## (001) tetragonal MgNa2SiTe4 surface (I-42m), from the bulk band edges
ML-HSE06 hybrid DFT results
ionization potential: 4.7 eV